formula  method  remark  result
InAs(110) (F-43m)/MoSe2(0001) (P6_3/mmc) interface  ML-r2SCAN+rVV10 with HSE06 band edges  -  band offset VBM(InAs) − VBM(MoSe2) 0.23 eV
MoSe2(0001) (P6_3/mmc)/Cu2ZnSnS4(001) (I-4) interface  ML-r2SCAN+rVV10 with HSE06 band edges  -  band offset VBM(MoSe2) − VBM(Cu2ZnSnS4) -0.27 eV
P-4m2 AlInAs2(001) [zincblende (100)] on P-43m Cu3VSe4(110)  ML-r2SCAN+rVV10 with HSE06 band edges  -  band offset VBM(AlInAs2) − VBM(Cu3VSe4) 0.33 eV
ZnGa2O4(111) (Fd-3m)/CuGaS2(101) (I-42d) interface  ML-r2SCAN+rVV10 with HSE06 band edges  -  band offset VBM(ZnGa2O4) − VBM(CuGaS2) -2.11 eV
Ta2O5(100) (C2/c)/Rb2Se3(110) (Cmc2_1) interface, fit 2  ML-r2SCAN+rVV10 with HSE06 band edges  -  band offset VBM(Ta2O5) − VBM(Rb2Se3) -3.23 eV
Cs2Se3(010) (Cmc2_1)/CdSe(10-10) (P6_3mc) interface  ML-r2SCAN+rVV10 with HSE06 band edges  -  band offset VBM(Cs2Se3) − VBM(CdSe) 0.41 eV
ScAlN2(010) (Pmc2_1) [wurtzite (10-10)]/HfSe2(0001) (P-3m1) interface  ML-r2SCAN+rVV10 with HSE06 band edges  -  band offset VBM(ScAlN2) − VBM(HfSe2) -0.01 eV
Cs2S3(110) (Cmc2_1)/ZnSe(110) (F-43m) interface  ML-r2SCAN+rVV10 with HSE06 band edges  -  band offset VBM(Cs2S3) − VBM(ZnSe) 1.03 eV
LiBr(100) (Fm-3m)/Cu2CdGeTe4(001) (I-42m) interface  ML-r2SCAN+rVV10 with HSE06 band edges  -  band offset VBM(LiBr) − VBM(Cu2CdGeTe4) -2.65 eV
GeAsSe(001) (Pnna)/AgAlTe2(101) (I-42d) interface, fit 2  ML-r2SCAN+rVV10 with HSE06 band edges  -  band offset VBM(GeAsSe) − VBM(AgAlTe2) -0.82 eV
SnSe(100) (Pnma)/BaO(100) (Fm-3m) interface  ML-r2SCAN+rVV10 with HSE06 band edges  -  band offset VBM(SnSe) − VBM(BaO) 1.30 eV
MgTi2O5(110) (Cmcm)/MnPS3(001) (C2/m) interface  ML-r2SCAN+rVV10 with HSE06 band edges  -  band offset VBM(MgTi2O5) − VBM(MnPS3) -0.85 eV
I-4 ZnIn2Se4(001) on Fd-3m Si(100)  ML-r2SCAN+rVV10 with HSE06 band edges  -  band offset VBM(ZnIn2Se4) − VBM(Si) -0.80 eV
I4/mcm CsN3(110) on R-3m LiRhO2(10-14)  ML-r2SCAN+rVV10 with HSE06 band edges  -  band offset VBM(CsN3) − VBM(LiRhO2) -1.33 eV
Ga2O3(0001) (R-3c)/La4Ti3O12(10-14) (R-3) interface  ML-r2SCAN+rVV10 with HSE06 band edges  -  band offset VBM(Ga2O3) − VBM(La4Ti3O12) -0.58 eV
Ca3SiO(110) (Pnma)/RbPrSe2(10-14) (R-3m) interface  ML-r2SCAN+rVV10 with HSE06 band edges  4f levels left out  band offset VBM(Ca3SiO) − VBM(RbPrSe2) 2.64 eV
Ta2O5(100) (C2/c)/KMgF3(100) (Pm-3m) interface  ML-r2SCAN+rVV10 with HSE06 band edges  -  band offset VBM(Ta2O5) − VBM(KMgF3) 1.98 eV
GeSe(100) (Pnma)/TiO2(110) (P4_2/mnm) interface  ML-r2SCAN+rVV10 with HSE06 band edges  -  band offset VBM(GeSe) − VBM(TiO2) 2.73 eV
ScTaO4(110) (P2/c)/InGaAs2(112) (P-4m2) [zincblende (110)] interface, fit 2  ML-r2SCAN+rVV10 with HSE06 band edges  -  band offset VBM(ScTaO4) − VBM(InGaAs2) -3.62 eV
RbLaS2(10-14) (R-3m)/WS2(0001) (P6_3/mmc) interface, fit 2  ML-r2SCAN+rVV10 with HSE06 band edges  -  band offset VBM(RbLaS2) − VBM(WS2) 0.05 eV
R-3c TeO3(10-11) on Fm-3m BaTe(100)  ML-r2SCAN+rVV10 with HSE06 band edges  -  band offset VBM(TeO3) − VBM(BaTe) -2.56 eV
Fm-3m SrO(100) on Fm-3m KCl(100)  ML-r2SCAN+rVV10 with HSE06 band edges  -  band offset VBM(SrO) − VBM(KCl) 2.27 eV
CaNb2O4(100) (Pbcm)/MgTi2O5(001) (Cmcm) interface  ML-r2SCAN+rVV10 with HSE06 band edges  -  band offset VBM(CaNb2O4) − VBM(MgTi2O5) 3.74 eV
KBr(100) (Fm-3m)/Si3Ge(112) (P-4m2) [diamond structure (110)] interface  ML-r2SCAN+rVV10 with HSE06 band edges  -  band offset VBM(KBr) − VBM(Si3Ge) -2.70 eV
MgAs4(100) (P4_12_12)/CdTe(110) (F-43m) interface  ML-r2SCAN+rVV10 with HSE06 band edges  -  band offset VBM(MgAs4) − VBM(CdTe) 0.32 eV
La2Zr2O7(110) (Fd-3m)/GaAs(100) (F-43m) interface  ML-r2SCAN+rVV10 with HSE06 band edges  -  band offset VBM(La2Zr2O7) − VBM(GaAs) -3.51 eV
Cd2GeAs4(001) (Pnma)/Si2CN4(100) (Aea2) interface  ML-r2SCAN+rVV10 with HSE06 band edges  -  band offset VBM(Cd2GeAs4) − VBM(Si2CN4) 2.00 eV
CsF(110) (Fm-3m)/RbH(110) (Fm-3m) interface, fit 2  ML-r2SCAN+rVV10 with HSE06 band edges  -  band offset VBM(CsF) − VBM(RbH) -3.33 eV
R-3m Ba2PCl(0001) on R-3c Ga2O3(0001), fit 2  ML-r2SCAN+rVV10 with HSE06 band edges  -  band offset VBM(Ba2PCl) − VBM(Ga2O3) 3.70 eV
NaI(110) (Fm-3m)/RbHoSe2(10-14) (R-3m) interface  ML-r2SCAN+rVV10 with HSE06 band edges  4f levels left out  band offset VBM(NaI) − VBM(RbHoSe2) -1.06 eV
BaTe(100) (Fm-3m)/K2S(110) (Fm-3m) interface  ML-r2SCAN+rVV10 with HSE06 band edges  -  band offset VBM(BaTe) − VBM(K2S) 0.80 eV
AgCl(100) (Fm-3m)/SnO2(101) (P4_2/mnm) interface  ML-r2SCAN+rVV10 with HSE06 band edges  -  band offset VBM(AgCl) − VBM(SnO2) 1.71 eV